Estimates, from a fitted model

# ML-estimated bulk modulus K [gigapascals]
zinc beryllium telluride Zn0.7Be0.3Te 54
ErNi2B2N 200
strontium ytterbium iron oxide SrYb2Fe2O7 [I4/mmm] 150
CdGe0.8Si0.2As2 71
HfSb3MoAg9O17 90
Ca-Yb-In-Au compound Ca0.2Yb0.8In2Au 69
CeAsS 80
Mn-Au compound MnAu8 [I4/mmm] 150
Al-Mo compound Al3Mo5 210
Er2Si4As6C 68
Te2Ru2O9 90
HPt 210
Dy2Zr2O7 170
gadolinium iron sulfide GdFeS3 [Pnma] 80
Ir-Rh compound Ir0.6Rh0.4 320
Ca2InSiN 66
cobalt holmium sulfide CoHo4S7 75
BaAs 36
NiTe4Au [P2/c] 51
Lu-Pd-Cd compound Lu10.8PdCd2.2 63
gallium zinc boride Ga0.8722Zn0.0178B2 150
Si0.96Al0.04O1.972H0.016 63
barium titanium oxide Ba3Ti2O7 100
calcium lanthanum iron oxide Ca0.31La0.69FeO2.833 160